A fitted model's guesses for known or invented materials (not first-principles results).

crystal  method  remark  work of adhesion (Wad) [J m⁻²]
bilayer Cu2I(OH)3  ML-r²SCAN+rVV10  this method failed a lab check  0.606